Surrogate-model predictions

Formula & Theory & Work of separation [J/m²] \\
\hline
hexagonal LaCu2(10-10)/hexagonal NiAs(10-10) junction & ML-predicted r2SCAN+rVV10 & 2.72 \\
trigonal Se(10-10)/Nowotny–Juza LiZnN(110) junction & ML-predicted r2SCAN+rVV10 & 0.76 \\